ML estimates for real and hypothetical materials

bilayer of MnSe / ML-r2SCAN+rVV10 (remark: this method failed a lab check) / work of separation: 0.350 J m⁻²
bilayer of Ta2Te / ML-r2SCAN+rVV10 (remark: this method failed a lab check) / work of separation: 0.524 J m⁻²
bilayer of CrAsS4 / ML-r2SCAN+rVV10 (remark: this method failed a lab check) / work of separation: 0.263 J m⁻²
bilayer Td-WSe2 / ML-r2SCAN+rVV10 (remark: this method failed a lab check) / work of separation: 0.349 J m⁻²
bilayer of CoGeSe3 / ML-r2SCAN+rVV10 (remark: this method failed a lab check) / work of separation: 0.306 J m⁻²
bilayer of TeSe3 / ML-r2SCAN+rVV10 (remark: this method failed a lab check) / work of separation: 0.319 J m⁻²
bilayer of Fe2Si4O11 / ML-r2SCAN+rVV10 (remark: this method failed a lab check) / work of separation: 0.282 J m⁻²
bilayer Cr3Se4 / ML-r2SCAN+rVV10 (remark: this method failed a lab check) / work of separation: 0.368 J m⁻²
2L black Ga / ML-r2SCAN+rVV10 (remark: this method failed a lab check) / work of separation: 0.362 J m⁻²
bilayer of VRhTe4 / ML-r2SCAN+rVV10 (remark: this method failed a lab check) / work of separation: 0.417 J m⁻²
bilayer of Hf5P2Se4 / ML-r2SCAN+rVV10 (remark: this method failed a lab check) / work of separation: 0.386 J m⁻²
bilayer ReI2 / ML-r2SCAN+rVV10 (remark: this method failed a lab check) / work of separation: 0.243 J m⁻²
bilayer of Dy2SbI2 / ML-r2SCAN+rVV10 (remark: this method failed a lab check) / work of separation: 0.229 J m⁻²
bilayer of MoO3 / ML-r2SCAN+rVV10 (remark: this method failed a lab check) / work of separation: 0.381 J m⁻²
bilayer of HfTe2 / ML-r2SCAN+rVV10 (remark: this method failed a lab check) / work of separation: 0.310 J m⁻²
bilayer CaB2N2H10 / ML-r2SCAN+rVV10 (remark: this method failed a lab check) / work of separation: 0.277 J m⁻²
bilayer AlAsSe / ML-r2SCAN+rVV10 (remark: this method failed a lab check) / work of separation: 0.250 J m⁻²
bilayer ZrI / ML-r2SCAN+rVV10 (remark: this method failed a lab check) / work of separation: 0.292 J m⁻²
bilayer of NaSbH2O2 / ML-r2SCAN+rVV10 (remark: this method failed a lab check) / work of separation: 0.377 J m⁻²
bilayer V2S / ML-r2SCAN+rVV10 (remark: this method failed a lab check) / work of separation: 0.518 J m⁻²
bilayer of ZnAl2S4 / ML-r2SCAN+rVV10 (remark: this method failed a lab check) / work of separation: 0.449 J m⁻²
bilayer of P2O3 / ML-r2SCAN+rVV10 (remark: this method failed a lab check) / work of separation: 0.211 J m⁻²
bilayer of MnGa2F12 / ML-r2SCAN+rVV10 (remark: this method failed a lab check) / work of separation: 0.327 J m⁻²
bilayer of Ta3GeTe6 / ML-r2SCAN+rVV10 (remark: this method failed a lab check) / work of separation: 0.364 J m⁻²